Estimated by a model fitted to DFT

Crystal & Theory & Remark & Result \\
\hline
Bi(0001)/tugarinovite-structured MoO2(100) interface & surrogate r²SCAN+rVV10 & this method has passed no lab check, and failed one on pairs that react & reversible work per unit area to separate the interface into two free surfaces 0.6 J m⁻² \\
Ta(100) (Im-3m)/BN(100) (F-43m) & surrogate r²SCAN+rVV10 & this method failed a lab check: work of separation & work per unit area to separate the interface into two free surfaces 3.9 J m⁻² \\
Fd-3m YNi2(111) on Pm-3m NdZn(111) & surrogate r²SCAN+rVV10 & - & work per unit area to separate the interface into two free surfaces 3.1 J m⁻² \\
Hf3Al3C5(0001) (P6_3/mmc)/Dy(0001) (P6_3/mmc) & surrogate r²SCAN+rVV10 & - & work per unit area to separate the interface into two free surfaces 3 J m⁻² \\